Output of a DFT surrogate for possibly hypothetical materials:

We ran ML-r2SCAN meta-GGA on Al2O9Re2 [#36] and found that its predicted bandgap energy is 0.04 eV.
We ran ML-r²SCAN+U on Co7La3O20Si5 [#12] and found that its predicted bandgap energy is 2.51 eV.
We ran ML-r2SCAN meta-GGA on Au3La3Pt9Sb16Zr9 [#1] and found that its predicted bandgap energy is 0.59 eV.
When Cu2Mo2Te5 [#1] is calculated with ML-r²SCAN+rVV10, the predicted bandgap energy is 0.00 eV.
We ran ML-r2SCAN meta-GGA on Ga2Pt5Ta [#65] and found that its predicted bandgap energy is 0.00 eV.
When AgIr2La5 [#140] is calculated with ML-r2SCAN meta-GGA, the predicted bandgap energy is 0.00 eV.
We ran ML-r2SCAN meta-GGA on CaNi2Zn3 [#191] and found that its predicted bandgap energy is 0.00 eV.
When Al4PtSn3 [#123] is calculated with ML-r2SCAN meta-GGA, the predicted bandgap energy is 0.00 eV.